compound & functional & remark & result \\
\hline
fergusonite GdNbO$_{4}$ (110) on cubic AlP (110), lattice match 2 & ML-r2SCAN+rVV10 with HSE06 band edges & 4f levels left out & valence offset (film less substrate) -2.26 eV \\
β-Al$_{0.25}$In$_{0.5}$Ga$_{1.25}$O$_{3}$/β-Al$_{1.25}$Ga$_{0.75}$O$_{3}$ heterojunction, (010) orientation, at the in-plane lattice constant of β-Al$_{0.75}$In$_{0.5}$Ga$_{0.75}$O$_{3}$ & an ML model of a dielectric-dependent hybrid with spin–orbit coupling & this method failed a lab check & electron barrier from the first layer into the second 1.42 eV \\